ML estimates for real and hypothetical materials (not simulated directly).

ML-r²SCAN run on PtSn on H-terminated diamond(111) finished: interfacial energy per unit area (γ_int) = 0.01 J/m^2
ML-r²SCAN run on Hf2Si/GaP(100) Schottky junction finished: interfacial energy per unit area (γ_int) = 0.45 J/m^2